{"compound": "R-3m SrCN2(01-12) on P2/c ScNbO4(110)", "method": "ML-r2SCAN+rVV10 with HSE06 band edges", "valence band offset ΔEv (positive if lower in the substrate) [eV]": 1.7}
{"compound": "H10RuC9O8", "space_group": "P1", "system": "(100) surface", "method": "ML-r2SCAN+rVV10", "valence band maximum below the vacuum level [eV]": 5.2}
{"compound": "amorphous W62N26H12 at 2.348 g/cm³", "method": "ML-DFT (r2SCAN)", "remark": "a learned potential made the glass", "εs": 17}
{"compound": "melt-quenched amorphous Ta0.81Ti0.19Ox", "method": "ML-DFT (r2SCAN)", "remark": "a learned potential made the glass", "εs": 21}
{"compound": "crystalline PtNb on amorphous ZrO2", "method": "ML-DFT (r2SCAN)", "remark": "a learned potential made the glass; this method failed a lab check", "effective work function [eV]": 4.1}
{"compound": "W(110) in contact with spinel-structured ZnAl2O4(001)", "method": "ML-r2SCAN+rVV10 with HSE06 band edges", "ΦBn [eV]": 2.4}
{"compound": "cubic RuAl(110)/monoclinic LaTaO4(100) interface", "method": "ML-r2SCAN+rVV10 with HSE06 band edges", "remark": "this method failed a lab check", "ΦBn [eV]": 1.0}
{"compound": "ML phosphorene/TiSe2", "method": "ML-r2SCAN+rVV10 with HSE06 band edges", "remark": "this method failed a lab check", "ΦBn [eV]": 1.3}
{"compound": "scandium phosphide(100)", "space_group": "Fm-3m", "method": "ML-DFT (r2SCAN)", "adsorption energy E_ads of H at the r2SCAN level [eV]": 0.7}
{"compound": "KMn11Ga20", "space_group": "P4mm", "method": "ML-r2SCAN+rVV10, from the Fermi surface", "mean intraband plasma frequency [eV]": 2.6}
{"compound": "melt-quenched amorphous Sn0.43Mg0.41Ga0.09In0.07O1.51", "method": "ML-r2SCAN+rVV10", "remark": "a learned potential made the glass", "Young's modulus E [GPa]": 129}
{"compound": "hexagonal CdS(11-20)/orthorhombic AlGaN2(100) [wurtzite (11-20)] interface", "method": "ML-r2SCAN+rVV10", "remark": "this method failed a lab check", "ideal work of separation [J/m^2]": 1.1}
{"compound": "melt-quenched amorphous Bi0.47Ta0.36Ti0.17O1.94", "method": "ML-r2SCAN+rVV10", "remark": "a learned potential made the glass", "Young's modulus E [GPa]": 71}
{"compound": "CoTeS2", "space_group": "P21/m", "method": "ML-hybrid DFT (HSE06)", "predicted VBM–CBM gap [eV]": 0.0}
{"compound": "GeSi2As3", "space_group": "C2/m", "system": "substitutional tellurium impurity at the arsenic site", "method": "ML-hybrid DFT (HSE06)", "remark": "further charges may be stable", "E(1+/0) - E_VBM [eV]": 1.2}
{"compound": "largely disordered VCa/amorphous ZrO2 interface, with 4.5 O/nm² at the interface", "method": "ML-DFT (r2SCAN)", "remark": "a learned potential made the glass; this method failed a lab check", "effective work function [eV]": 3.5}
{"compound": "TiY on amorphous HfSiO4", "method": "ML-DFT (r2SCAN)", "remark": "a learned potential made the glass; this method failed a lab check", "effective work function [eV]": 3.7}
{"compound": "Fm-3m Au(110) on F-43m GaN(110)", "method": "ML-r2SCAN+rVV10 with HSE06 band edges", "remark": "this method failed a lab check", "ΦBn [eV]": 1.2}
{"compound": "interface of CdTe0.125S0.875 with AlP0.6875As0.3125 on InP(110)", "method": "ML-HSE06 + spin-orbit coupling", "remark": "this method failed a lab check", "valence band offset ΔEv (positive if lower in the second layer) [eV]": -0.5}
{"compound": "GaIn4Sb5(110)", "space_group": "Imm2", "method": "ML-r2SCAN+rVV10", "γ_surf [J/m^2]": 0.6}
{"compound": "Pb4Sn2TaSbO13", "space_group": "P2_1", "method": "ML-DFT (r2SCAN)", "remark": "without LO-TO splitting", "highest-frequency Γ mode without LO–TO splitting [cm^-1]": 823}
{"compound": "LiTl(IO3)4", "space_group": "P-1", "method": "ML-r2SCAN+rVV10", "electron band mass [m0]": 1.5}
{"compound": "CdBe2Se3", "space_group": "Fdd2", "system": "As on Se's site", "method": "an ML model of the study of a defect (r2SCAN, against HSE06's band edges, with one trapped carrier's self-interaction removed)", "remark": "further charges may be stable", "E_f(defect) at EF = (EV + EC)/2 for the most favorable chemical potentials [eV]": 0.4}
{"compound": "amorphous Al43La43As14 oxide", "method": "ML-DFT (r2SCAN)", "remark": "a learned potential made the glass", "ΔE_form [eV/atom]": -3.2}
{"compound": "Ti4SnSi3", "space_group": "P2_1/m", "system": "silicon vacancy diffusion, path: the easiest", "method": "ML-r2SCAN on a learned potential's paths", "migration barrier Em [eV]": 0.9}
{"compound": "NaAuLa", "space_group": "Cm", "method": "ML-DFT (r2SCAN)", "shear modulus μ [GPa]": 11}
{"compound": "tetragonal PbTiO3(100)/hexagonal BeO(11-20) interface", "method": "ML-r2SCAN+rVV10", "remark": "this method failed a lab check", "ideal work of separation [J/m^2]": 1.5}
{"compound": "ZrOsSi(101)", "space_group": "Pnma", "method": "ML-DFT (r2SCAN)", "γ_surf [J/m^2]": 2.2}
{"compound": "ML PdSe2/RuO2(110)", "method": "ML-r2SCAN+rVV10", "work of separation without relaxation [J/m^2]": 0.6}
{"compound": "Ag2ZnSiTe2S2", "space_group": "P1", "system": "temperature: 300", "method": "ML-DFT (r2SCAN)", "κL (avg., isotopically pure, 300 K, r2SCAN-BTE) [W/m·K]": 0.8}
{"compound": "cubic CoCr2O4(100)/rhombohedral Al2O3(01-12) heterojunction, fit 2", "method": "ML-r2SCAN+rVV10 with HSE06 band edges", "valence band offset ΔEv (positive if lower in the substrate) [eV]": 1.5}
{"compound": "orthorhombic BaSiO3(001)/α-Mg3Sb2(10-11) interface", "method": "ML-r2SCAN+rVV10", "remark": "this method failed a lab check", "ideal work of separation [J/m^2]": 0.8}